## silicon diselenide (Ibam, #72), substitutional Br on the Se site
ML-DD-RSH-CAM results
remark: further charges may be stable
transition level above valence band (+1/0): 2.06 eV

## CuS on AlGaN2(0001)
ML-r2SCAN with HSE06 band edges results
remark: this method failed a lab check
electron barrier: 1.47 eV

## CdSe/In$_{0.625}$Al$_{0.1875}$Ga$_{0.1875}$As$_{0.4375}$Sb$_{0.5625}$ on a (001) GaSb substrate
ML-HSE06 with spin–orbit coupling results
remark: this method failed a lab check
electron barrier from the first layer into the second: 0.31 eV

## ScRh$_{3}$(110) contact to SrZnF$_{4}$(101)
ML-r2SCAN+rVV10 with HSE06 band edges results
remark: this method failed a lab check
electron barrier: 1.52 eV

## In0.1875Al0.8125As/In0.3125Ga0.6875As on GaAs(001)
ML-HSE06 with spin–orbit coupling results
remark: this method failed a lab check
hole barrier from the first layer into the second: -0.51 eV

## K3 O16 Rb1 Sc4 Si4 (P31c, #159)
ML-HSE results
predicted band gap: 5.94 eV

## crystalline HfRe–a-Al$_{2}$O$_{3}$ interface, interfacial oxygen 7 nm⁻²
ML-r²SCAN results
remark: a learned potential made the glass
unrelaxed work of separation: 3.29 J/m²

## Ag2 Cd1 S1 Sn1 Te3 (Cm, #8)
ML-r²SCAN results
electronic permittivity by r2SCAN: 10.4

## Ag2 Ge1 Mg1 S3 Se1 (Cm, #8)
ML-r²SCAN results
mean lattice thermal conductivity with one isotope of each element at 300 K by the Boltzmann equation in r2SCAN: 0.83 W/(m K)

## H6 Hf2 Na1 (Immm, #71)
ML-r²SCAN results
bulk modulus: 90 GPa

## Ag1 Ca1 O4 V1 (Pnma, #62), neutral Ca monovacancy, at the Ca-rich extreme
ML-r²SCAN results
defect formation energy: 9.10 eV

## Al5 Bi3 Ca2 Ga2 P4 (P-1, #2)
ML-r²SCAN results
shear modulus: 33.6 GPa

## Ca5 P1 Si2 (211) surface (I4/mcm, #140)
ML-r²SCAN results
work function: 2.82 eV

## As6 Ge3 O25 Pb2 (P-1, #2)
ML-HSE results
predicted band gap: 3.39 eV

## Pb2 Pd3 Sb1 (Cmc2$_{1}$, #36)
ML-r2SCAN+rVV10 results
shear modulus: 28.1 GPa

## C3 N1 Sc8 Se3 (R-3m, #166)
ML-r²SCAN results
energy of formation: -1.36 eV/atom

## Hf1 Rh6 Zn4 (I-42m, #121)
ML-r²SCAN results
predicted band gap: 0.00 eV

## Ca2 Ge2 O17 Sn3 V4 Zr1 (Imm2, #44)
ML-HSE results
electronic permittivity: 4.86

## ZnZrO3 (Pca21), Li on Zn's site
ML-r2SCAN with HSE06 band edges results
remark: further charges may be stable
transition level above valence band (0/-1): 0.81 eV

## Ce2S3 (Pnma)
ML-r²SCAN results
energy of formation: -2.44 eV/atom

## In2 Na2 S1 Se3 (C2, #5)
ML-r2SCAN+rVV10 results
hole mass: 0.87 m_e

## cesium tetrafluoroaluminate (Pnma, #62), V$_{Cs}$ migration, ion charge: 1, path: the easiest
ML-r2SCAN on a learned potential's paths results
migration barrier: 0.67 eV

## Au (Im-3m), dilute Cu solute
ML-r²SCAN results
heat of solution from its element: 0.03 eV

## InGaAs (In content 25%)/GaAsP (P content 25%) on a (001) AlAs$_{0.8125}$P$_{0.1875}$ substrate
ML-HSE06 with spin–orbit coupling results
remark: this method failed a lab check
hole barrier from the first layer into the second: 0.22 eV